Machine-learning estimates, not calculations

With ML-HSE06, we obtain for Be on C's site next to Co on C's site in diamond (C) (remark: shallow levels aren't counted) a location of ε(+1/0) above the valence band edge of 1.3 eV.
Calculations on the P_In-V_In complex in In0.5Ga0.5As, with In and Ga in alternate (001) planes (the real alloy is mostly random) with ML-estimated HSE06 (remark: shallow levels aren't counted) yield a position of the +1/0 level above the VBM of 0.04 eV.
With surrogate HSE06, we obtain for As on O's site next to a vacancy of Be in wurtzite BeO in P63mc (remark: shallow levels aren't counted) a +4/+3 level, VBM-referenced of 0.42 eV.
Calculations on the Mg_Zr-Ti_Zr complex in HfZrO4 in Pc (an ordered alloy) with ML-predicted HSE06 (remark: shallow levels aren't counted) yield a position of the +2/+1 level above the VBM of 0.42 eV.